These calculated values have been blurred a little, so none is exact.

The approximate r2SCAN meta-GGA value of the change in the band offsets of In₀.₅Ga₀.₅P relative to GaAs for the Al-for-Ga or Al-for-In substitution at the heterointerface of In₀.₅Ga₀.₅P on (001)-oriented GaAs (1.56×10¹⁴ cm⁻²) is 0.0 eV.
The change in the band offsets of InAs relative to GaSb obtained with approximate r2SCAN meta-GGA for the InAs/GaSb(001) heterojunction with an interfacial Cl interstitial (1.33×10¹⁴ cm⁻²) is about 0.15 eV.
Q: What is the approximate r2SCAN meta-GGA change in the band offsets of In₀.₅Ga₀.₅As relative to InP for the B-for-Ga or B-for-In substitution at the heterointerface of In₀.₅Ga₀.₅As on (001)-oriented InP (0.72×10¹⁴ cm⁻²)? A: 0.0 eV.
[approximate HSE06 hybrid DFT] The change in the band offsets of In₀.₂₅Ga₀.₇₅N relative to GaN for the Al-for-Ga or Al-for-In substitution at the heterointerface of In₀.₂₅Ga₀.₇₅N on (0001)-oriented GaN (2.85×10¹⁴ cm⁻²) is about 0.07 eV.
The entry for substitutional P on the As site at the Al₀.₂₅Ga₀.₇₅As/GaAs(001) interface (0.78×10¹⁴ cm⁻²) records the approximate r2SCAN meta-GGA change in the band offsets of Al₀.₂₅Ga₀.₇₅As relative to GaAs as 0.03 eV.
With the approximate r2SCAN meta-GGA functional, the change in the band-edge discontinuities (silicon minus Si₀.₇₅Ge₀.₂₅) for O as an interstitial at the interface of Si on Si0.75Ge0.25(001) (1.66×10¹⁴ per cm²) (remark: the alloy is an ordered stand-in; a nearly equal site gives another shift) works out to -0.05 eV.
Question: For Bi in place of As or P at the interface of In0.5Ga0.5As on InP(001) (0.72×10¹⁴ per cm²), what is the change in the band offsets of In₀.₅Ga₀.₅As relative to InP in approximate r2SCAN meta-GGA? Answer: about 0.00 eV.
The change in the band offsets of Al₀.₂₅Ga₀.₇₅N relative to GaN obtained with approximate HSE06 hybrid DFT for substitutional As on the N site at the Al₀.₂₅Ga₀.₇₅N/GaN(0001) interface (2.85×10¹⁴ cm⁻²) is about -0.2 eV.
Entry for interstitial O at the Ge/Si(110) interface (0.8×10¹⁴ cm⁻²): approximate r2SCAN meta-GGA change in band offsets (germanium relative to silicon) = -0.01 eV.
Approximate r2SCAN meta-GGA | Sc in place of Al or In at the interface of In0.5Al0.5As on InP(001) (1.43×10¹⁴ per cm²) | change in the band offsets of In₀.₅Al₀.₅As relative to InP | 0.02 eV
Within approximate r2SCAN meta-GGA, the change in the band offsets of In₀.₂₅Ga₀.₇₅As relative to GaAs for substitutional Bi on the As site at the In₀.₂₅Ga₀.₇₅As/GaAs(001) interface (0.78×10¹⁴ cm⁻²) comes to about 0.01 eV.
We consider Sn in place of Ge or Si at the interface of Si0.5Ge0.5 on Si(110) (1.19×10¹⁴ per cm²) (remark: the alloy is an ordered stand-in), for which the approximate HSE06 hybrid DFT band offset shift (Si₀.₅Ge₀.₅ − Si) is 0.0 eV.
This section concerns the Mn-for-Al or Mn-for-Ga substitution at the heterointerface of AlN on (0001)-oriented GaN (2.85×10¹⁴ cm⁻²) (remark: a nearly equal site gives another shift), whose change in the band offsets of AlN relative to GaN in approximate HSE06 hybrid DFT is -0.22 eV.
Property: change in the band-edge discontinuities (silicon minus Si₀.₇₅Ge₀.₂₅); system: Pb in place of Ge or Si at the interface of Si on Si0.75Ge0.25(001) (0.83×10¹⁴ per cm²) (remark: the alloy is an ordered stand-in); approximate r2SCAN meta-GGA value: 0.0 eV.
According to approximate HSE06 hybrid DFT, the change in the band offsets of In₀.₂₅Ga₀.₇₅As relative to GaAs for H as an interstitial at the interface of In0.25Ga0.75As on GaAs(001) (1.56×10¹⁴ per cm²) equals 0.0 eV.
Within the approximate r2SCAN meta-GGA approximation, the band offset shift (Si₀.₅Ge₀.₅ − Si) for substitutional N on Ge or Si sites at the Si₀.₅Ge₀.₅/Si(110) interface (1.19×10¹⁴ cm⁻²) (remark: another sort of site lies lower; the alloy is an ordered stand-in) takes the value -0.01 eV.
